Estimated by a model fitted to DFT

the Pb (111)/β-YF3-structured YF₃ (010) interface was studied in ML-estimated r²SCAN+rVV10 (remark: this method failed a lab check: a work of adhesion's change between two substrates), where its work of separation W_sep equals 0.26 J/m².
a film of Ag₂O (110) on Sc₂Te₃ (001) was studied in ML-estimated r²SCAN+rVV10, where its work of separation W_sep equals 1.53 J/m².
Within ML-estimated r²SCAN+rVV10, the Sr (111)/niobium monoxide-structured NbO (110) interface (remark: this method has passed no lab check, and failed one on pairs that react) is found to have a work of separation W_sep of 1.88 J/m².
Within ML-estimated r²SCAN+rVV10, a film of hexagonal CdS (10-10) on Cu₂CdSiSe₄ (010) is found to have a work of separation W_sep of 0.81 J/m².
Within ML-estimated r²SCAN+rVV10, Fm-3m Ac(111) on P6/mmm NbAu2(10-10) is found to have a work of separation W_sep of 2.9 J/m².
Within ML-estimated r²SCAN+rVV10, a film of TmAu (111) on NiSi (001) is found to have a work of separation W_sep of 3.09 J/m².
Within ML-estimated r²SCAN+rVV10, a film of TaMoN (001) on TiSi₂ (001) (Cmcm) is found to have a work of separation W_sep of 1.78 J/m².
Within ML-estimated r²SCAN+rVV10, Pnma LaScO3(100) on P21/c SrBiO3(010) is found to have a work of separation W_sep of 2.27 J/m².
a film of HfTe₂ (0001) on Co₂B (101) was studied in ML-estimated r²SCAN+rVV10, where its work of separation W_sep equals 1.02 J/m².
Within ML-estimated r²SCAN+rVV10, a film of Au₂O₃ (110) on NaInS₂ (10-14) is found to have a work of separation W_sep of 1.99 J/m².
a film of Ni₃Si (110) on TiAl (110) was studied in ML-estimated r²SCAN+rVV10, where its work of separation W_sep equals 4.41 J/m².
the Na (110)/B-terminated aluminium diboride-structured MgB₂ (0001) interface was studied in ML-estimated r²SCAN+rVV10 (remark: this method has passed no lab check, and failed one on pairs that react), where its work of separation W_sep equals 2.22 J/m².
Within ML-estimated r²SCAN+rVV10, a film of ZrRh₃ (110) on CoSn (10-10) is found to have a work of separation W_sep of 3.51 J/m².
Within ML-estimated r²SCAN+rVV10, P4/mmm BaNb7O9(001) on Pm-3m TbHg(100) is found to have a work of separation W_sep of 2.2 J/m².
the W (110)/Al-terminated aluminium diboride-structured AlB₂ (0001) interface was studied in ML-estimated r²SCAN+rVV10 (remark: this method has passed no lab check, and failed one on pairs that react), where its work of separation W_sep equals 4.87 J/m².
a film of Pd (100) on Bi₂O₂Se (112) was studied in ML-estimated r²SCAN+rVV10 (remark: this method failed a lab check: work of separation), where its work of separation W_sep equals 1.82 J/m².
Within ML-estimated r²SCAN+rVV10, Fm-3m Ag(111) on Fd-3m ZrW2(110) is found to have a work of separation W_sep of 3.05 J/m².
Within ML-estimated r²SCAN+rVV10, a film of Ti₃Al (0001) on BaCu₄S₃ (010) (remark: this method failed a lab check: work of separation) is found to have a work of separation W_sep of 2.24 J/m².
a film of Nb₃Sn (100) on Ra (100) was studied in ML-estimated r²SCAN+rVV10, where its work of separation W_sep equals 1.61 J/m².
Within ML-estimated r²SCAN+rVV10, a film of Co₂FeAl (111) on HoRh (110) is found to have a work of separation W_sep of 3.65 J/m².
a film of CuAl (11-2) on ZrS₃ (001) was studied in ML-estimated r²SCAN+rVV10 (remark: this method failed a lab check: work of separation), where its work of separation W_sep equals 1.02 J/m².
Within ML-estimated r²SCAN+rVV10, F-43m InAs(111)A on I-42d SiO2(101) is found to have a work of separation W_sep of 1.45 J/m².
Within ML-estimated r²SCAN+rVV10, a film of FeSn (20-21) on Li (110) is found to have a work of separation W_sep of 1.71 J/m².
I41/amd MoB(001) on R-3m Bi2GeTe4(0001) was studied in ML-estimated r²SCAN+rVV10 (remark: this method failed a lab check: work of separation), where its work of separation W_sep equals 0.83 J/m².